Surrogate-model predictions for real and hypothetical materials

When As$_{Li}$ in K$_2$LiInAs$_2$ [Cmce] is calculated with ML-DFT-HSE06 (remark: further charges may be stable), the (0/1+) thermodynamic transition level above the valence band edge is 0.77 eV.

When Cl$_{O}$ in Sr$_4$Ca$_2$Ru$_9$O$_{24}$ [C2/m] is calculated with ML-DD-RSH-CAM (remark: further charges may be stable), the (0/1+) thermodynamic transition level above the valence band edge is 1.70 eV.